ML estimates for known or invented materials:

Zn₃MoO₆ (Pnma) was studied in ML-r²SCAN, where its mean polar LO phonon energy equals 55.6 meV.

Within ML-r²SCAN+rVV10 shifted to the HSE06 gap, Tl₂SeCl₆ (R-3) is found to have a limiting efficiency of a 0.5-micrometre-thick solar cell based on the direct absorption spectrum of 1.2 %.